Surrogate-model predictions

monoclinic HfO2, vacancy of Hf next to interstitial O by ML-HSE06 (remark: shallow levels aren't counted) → 0/-2 level relative to the VBM 1.98 eV
4H-SiC, Mg interstitial in the +2 charge state by ML-HSE06 → migration barrier 2.52 eV